| formula | space group | system | functional | remark | result |
|---|---|---|---|---|---|
| Ba8Sr7InNi7Pd7 | R3m | - | ML-DFT-r2SCAN | - | plasma energy ħω_p 1.71 eV |
| Ge15H10Cl4S2 | P-1, no. 2 | - | ML-r2SCAN+rVV10 | - | me* 0.68 m_e |
| Cd(0001) on YF3(010) (β-YF3 structure) | - | - | ML-r2SCAN+rVV10 with HSE06 band edges | - | n-type Schottky barrier 3.36 eV |
| (01-12) Rb3MoO3F3 surface | R3, no. 146 | - | ML-DFT-r2SCAN | - | valence band maximum below the vacuum level 5.30 eV |
| (114) Ti5FeSb2 surface | I4/mcm, no. 140 | - | ML-RPBE | - | carbon adsorption energy calculated with the RPBE functional 0.98 eV |
| SnGe2P2PbN8 | R-3, no. 148 | Sn-site Pd | ML-DFT-HSE06 | further charges may be stable | (0/-1) thermodynamic transition level above the valence band edge 1.11 eV |
| amorphous Bi38Hf26Ta20Zr16 oxide | - | - | ML-r2SCAN+rVV10 | a learned potential made the glass | E 86 GPa |
| Ag2CaTiO4 | P3121, no. 152 | - | ML-DFT-HSE06 | - | predicted bandgap 3.01 eV |
| Hf2PtN | P63/mmc | (10-11) surface | ML-r2SCAN+rVV10 | - | E_surf 2.19 J m⁻² |
| Y4NiRh3 | Pmmm | - | ML-r2SCAN+D4 | - | formation energy from the elements -0.73 eV atom⁻¹ |
| Mn6O11 | P1, no. 1 | - | ML-HSE06, on the structure from r2SCAN+U | - | high-frequency relative permittivity 6.68 |
| (0001) Pt2TcO6 surface | P-31m, no. 162 | from the bulk band edges | ML-DFT-r2SCAN | - | valence band maximum below the vacuum level 6.44 eV |
| (010) Zn3(AsO4)2 surface | P21/c, no. 14 | from the bulk band edges | ML-DFT-HSE06 | - | valence band maximum below the vacuum level 8.60 eV |
| amorphous As2O5 on GaN | - | - | ML-r2SCAN with hybrid band edges | a learned potential made the glass; this method failed a lab check | barrier height for electrons going from the semiconductor to the insulator 1.28 eV |
| C16Cl16N2O3 | P-1, no. 2 | - | ML-r2SCAN+rVV10 | - | effective mass of holes 9.2 m_e |
| GaSb(110) covered by Sr5Ge3 | - | - | ML-DFT-r2SCAN | - | interfacial energy per unit area (γ_int) -0.48 J m⁻² |
| LiInHfSeS2 | Cmcm | - | ML-DFT-HSE06 | - | predicted bandgap 1.02 eV |
| amorphous SiTiZrON (16.2 at.% Si, 13.5 at.% Ti, 8.8 at.% Zr, 30.8 at.% O and 30.8 at.% N) | - | - | ML-r2SCAN with HSE06's shift | a learned potential made the glass; this method failed a lab check | predicted Tauc band gap 3.24 eV |
| Co(0001)–Mo-terminated Mo3Si(001) interface | - | - | ML-r2SCAN+rVV10 | this method failed a lab check | ideal work of separation (W_sep) 4.00 J m⁻² |
| melt-quenched amorphous (SnO₂)₀.₇₇₃(MgO)₀.₁₂₄(WO₃)₀.₀₇₂(In₂O₃)₀.₀₃₁ | - | - | ML-r2SCAN+rVV10 | a learned potential made the glass | E 120 GPa |
| ScCu4Rh | C2/m, no. 12 | - | ML-DFT (LDA) | - | modulus of rigidity 57 GPa |
| ScIn2Sn9Rh3O18 | P-1 | - | ML-DFT-r2SCAN | without LO-TO splitting | maximum zone-center phonon frequency (no LO-TO splitting) 663 1/cm |
| Zr5Mg4Ru | P4/mmm, no. 123 | - | ML-DFT-r2SCAN | - | bulk elastic modulus 77 GPa |
| interface of CdSe with Hg0.1875Mg0.8125Se0.6875Te0.3125, (001) orientation, at the in-plane lattice constant of GaSb | - | - | ML-HSE06 with spin–orbit coupling | this method failed a lab check | barrier height for holes going from the first layer to the second layer -0.04 eV |